Estimated by a model fitted to DFT

1. rutile germanium(IV) oxide [P4₂/mnm, tetragonal], migration of the Mn_Ge–v_Ge pair, -4 charge state: estimated HSE06 migration barrier 2.95 eV
2. β-trisilicon tetranitride [P6₃/m, hexagonal], migration of the C_N–v_N pair, +2 charge state: surrogate HSE06 migration barrier 4 eV
3. 4H-carborundum [P6₃mc, hexagonal], migration of the Ru_Si–v_Si pair, +2 charge state: ML-r2SCAN migration barrier 5.44 eV
4. LiTaO3 [R3c], Sr migration by the interstitial mechanism, rhombohedral, charge +2: surrogate HSE06 migration barrier 1.68 eV
5. diamond-cubic elemental silicon [Fd-3m, cubic], migration of the Ga_Si–v_Si pair, +1 charge state: ML-r2SCAN migration barrier 1.46 eV
6. zinc-blende gallium(III) antimonide [F-43m, cubic], migration of the Ti_Ga–v_Ga pair, -2 charge state: surrogate r2SCAN migration barrier 1.75 eV
7. bixbyite diindium trioxide [Ia-3, cubic], interstitial Fe (Feᵢ) diffusion, neutral: surrogate r2SCAN migration barrier 0.68 eV
8. BeO [P63mc], Ge migration by the vacancy mechanism, wurtzite, on Be's site, paired with a vacancy of Be, charge 0: surrogate HSE06 migration barrier 2.31 eV
9. AlN [P63mc], Cl migration by the vacancy mechanism, wurtzite, on N's site, paired with a vacancy of N, charge +3: ML-estimated r2SCAN migration barrier 4.56 eV
10. monoclinic hafnium(IV) oxide [P2₁/c, monoclinic], interstitial C (Cᵢ) diffusion, neutral: ML-predicted HSE06 migration barrier 2.17 eV
11. rock-salt magnesium monoxide [Fm-3m, cubic], migration of the Ag_Mg–v_Mg pair, -3 charge state: ML-predicted r2SCAN migration barrier 1.93 eV
12. Ta [Im-3m], Cd migration by the vacancy mechanism, bcc, on Ta's site, paired with a vacancy of Ta: ML-r2SCAN migration barrier 1.12 eV
13. zinc-blende aluminium arsenide [F-43m, cubic], interstitial Ge (Geᵢ) diffusion, neutral: ML-estimated r2SCAN migration barrier 0.97 eV
14. Y2O3 [Ia-3], Sr migration by the vacancy mechanism, bixbyite, on Y's site, paired with a vacancy of Y, charge -4: estimated HSE06 migration barrier 2.61 eV
15. θ-aluminum(III) oxide [C2/m, monoclinic], interstitial C (Cᵢ) diffusion, neutral: ML-HSE06 migration barrier 1.58 eV
16. InGaZnO4 [P2/m], W migration by the interstitial mechanism, ordered crystalline, charge +3: surrogate r2SCAN migration barrier 1.23 eV
17. bcc columbium [Im-3m, cubic], migration of the Ga_Nb–v_Nb pair: ML-r2SCAN migration barrier 1.02 eV
18. ZnTe [F-43m], O migration by the vacancy mechanism, zinc-blende, on Te's site, paired with a vacancy of Te, charge +1: ML-estimated r2SCAN migration barrier 1.9 eV
19. BAs [F-43m], Ti migration by the vacancy mechanism, zinc-blende, on B's site, paired with a vacancy of B, charge +1: estimated r2SCAN migration barrier 4.12 eV
20. fluorite-type calcium difluoride [Fm-3m, cubic], interstitial Ga (Gaᵢ) diffusion, -1 charge state: ML-r2SCAN migration barrier 0.78 eV
21. orthorhombic yttrium(III) fluoride [Pnma, orthorhombic], interstitial Zr (Zrᵢ) diffusion, neutral: ML-r2SCAN migration barrier 1.14 eV
22. wurtzite gallium mononitride [P6₃mc, hexagonal], interstitial Cr (Crᵢ) diffusion, +1 charge state: surrogate r2SCAN migration barrier 1.33 eV
23. zinc-blende ZnS [F-43m, cubic], migration of the Cu_Zn–v_Zn pair, -1 charge state: estimated r2SCAN migration barrier 1.49 eV
24. zinc-blende indium monophosphide [F-43m, cubic], migration of the I_P–v_P pair, +1 charge state: ML-predicted r2SCAN migration barrier 2.55 eV
25. ordered ferroelectric hafnium zirconate [Pc, monoclinic], interstitial Fe (Feᵢ) diffusion, neutral: surrogate r2SCAN migration barrier 1.59 eV